Values estimated by a neural network for possibly hypothetical materials:

Q: What does an ML model of a dielectric-dependent hybrid with spin–orbit coupling give for AgTa0.25Sb0.75O3/BaHf0.25Ti0.75O3 grown on LaScO3(001) (remark: this method failed a lab check)?
A: The conduction band offset of BaHf0.25Ti0.75O3 with respect to AgTa0.25Sb0.75O3 is 1.02 eV.

Task: estimate the ML-DFT (r2SCAN) result for RbBH4 [Pnma] (remark: without LO-TO splitting).
Answer: top zone-centre optical mode 2501 cm-1

Q: What does ML-DFT (r2SCAN) give for the IrPdP(102) surface [P4/nmm]?
A: The CH3 adsorption energy using the regularized-restored SCAN (r²SCAN) functional is 0.18 eV.

Task: estimate the ML-r2SCAN with HSE06's shift result for non-crystalline In52Ge28S20 (remark: a learned potential made the glass; this method failed a lab check).
Answer: estimated band gap energy by the Tauc method 0.27 eV

Task: estimate the ML-r2SCAN+rVV10 result for non-crystalline 33.8Na2O–59.2SiO2–7Al2O3 (mol%) (remark: a learned potential made the glass).
Answer: ΔE_form -2.74 eV/atom

Q: What does an ML model of the study of a defect (r2SCAN, against HSE06's band edges) give for a uranium self-interstitial in Lu2UO6 [P321] (remark: further charges may be stable)?
A: The defect formation energy at mid-gap under the most favorable growth conditions is 1.33 eV.

Q: What does ML-DFT (r2SCAN) give for La2In3Ge3Au8 [P4/m]?
A: The estimated bandgap energy is 0.00 eV.

Task: estimate the ML-hybrid DFT (HSE06) result for non-crystalline Si0.77Al0.23O1.641N0.162 (remark: a learned potential made the glass).
Answer: estimated electronic band gap taking tail states into account 5.29 eV

Q: What does an ML model of the study of a defect (r2SCAN, against HSE06's band edges) give for interstitial Zr in Li2Rh2US6 [P-3m1] (remark: further charges may be stable)?
A: The defect formation energy at mid-gap under the most favorable growth conditions is 2.34 eV.

Q: What does ML-r2SCAN+U and HSE06 give for Na2BaGeTa2O8 [P63/mmc]?
A: The static relative permittivity is 35.0.

Q: What does ML-r2SCAN with HSE06 band edges give for a substitutional aluminum impurity at the silicon site in ordered BeSiAs1.5P0.5 [C2] (remark: further charges may be stable)?
A: The E(-/0) - E_VBM is 0.04 eV.

Task: estimate the ML-DFT (r2SCAN) result for a-HfSiO4 with an Ag3Al overlayer, interfacial oxygen 7 nm⁻² (remark: a learned potential made the glass).
Answer: rigid work of separation 2.87 J m⁻²

Task: estimate the ML-r2SCAN+rVV10 result for Cs2RuBr5F [P-1].
Answer: average electron effective mass 25.0 m_0

Q: What does ML-DFT (r2SCAN) give for In in Ta at 600 K?
A: The grain boundary segregation free energy is -0.36 eV.

Task: estimate the ML-r2SCAN+U+rVV10 and HSE06 result for Zn2Cr3O8 [P21].
Answer: static relative permittivity 18.7

Q: What does ML-r2SCAN+rVV10 give for orthorhombic molybdenum diphosphide (010) deposited on hexagonal Al5C3N(0001) (remark: this method failed a lab check)?
A: The work of separation is 0.63 J m⁻².

Task: estimate the ML-DFT (r2SCAN) result for non-crystalline 50La2O3–38.7Ta2O5–11.3SiO2 (mol%) (remark: a learned potential made the glass).
Answer: static relative permittivity εr 20.5

Q: What does ML-r2SCAN+rVV10 give for tetragonal magnesium fluoride (100) deposited on rhombohedral Sb2Te2Se(0001) (remark: this method failed a lab check)?
A: The work of separation is 0.18 J m⁻².

Q: What does ML-r2SCAN+rVV10 give for KRbTeI6 [P21/c]?
A: The average electron effective mass is 1.30 m_0.

Q: What does ML-DFT (r2SCAN) give for Co5Pt2Cu [I4/mmm]?
A: The Drude plasma energy ħΩ_p is 5.91 eV.

Q: What does ML-r2SCAN with HSE06's shift give for amorphous In51Te49 oxide (remark: a learned potential made the glass; this method failed a lab check)?
A: The estimated band gap energy by the Tauc method is 3.43 eV.

Task: estimate the ML-r2SCAN+rVV10 result for non-crystalline 83.7TiO2–16.3Al2O3 (mol%) (remark: a learned potential made the glass).
Answer: ρ 3.75 g/cm³

Q: What does ML-r2SCAN with hybrid band edges give for amorphous Mg0.8Si0.2O1.2 on GaAs (remark: a learned potential made the glass; this method failed a lab check)?
A: The CBO (Mg0.8Si0.2O1.2 relative to GaAs) is 2.08 eV.

Q: What does ML-r2SCAN+rVV10 give for rhombohedral CaSnF6(01-12) deposited on cubic indium antimonide (110) (remark: this method failed a lab check)?
A: The work of separation is 0.35 J m⁻².

Q: What does ML-hybrid DFT (HSE06) give for Mg2WO5 [C2]?
A: The optical permittivity ε_opt is 3.50.

Q: What does ML-DFT (r2SCAN) give for the Hf2(CN2)N2(21-30) surface [P63/mmc]?
A: The ionization potential is 5.32 eV.

Task: estimate the ML-DFT (r2SCAN) result for Nb7Ga5 [P-1].
Answer: shear modulus of elasticity 84 GPa

Task: estimate the ML-DD-RSH-CAM result for a substitutional nitrogen impurity at the sulfur site in BS [R-3m] (remark: further charges may be stable).
Answer: E(-/0) - E_VBM 1.00 eV

Task: estimate the ML-r2SCAN+rVV10 result for the strontium fluoride (111)–calcium(001) interface (remark: this method failed a lab check).
Answer: work of separation 0.45 J m⁻²

Q: What does ML-r2SCAN+rVV10, quasi-harmonic to first order give for ordered Ga0.75Al0.25Te0.25Se0.75 [P4]?
A: The direction-averaged linear expansion coefficient αL(300 K) computed with the r2SCAN functional is 9.9 ×10⁻⁶ K⁻¹.

Task: estimate the ML-DFT (r2SCAN) result for the (100) surface of Cr3Al7 [Amm2].
Answer: γ_surf 1.45 J m⁻²

Task: estimate the ML model of the study of adsorption in HSE06 (starting from r2SCAN's structures) result for the PtPbIn(001) surface [Pnma].
Answer: HSE06 adsorption energy of H -0.07 eV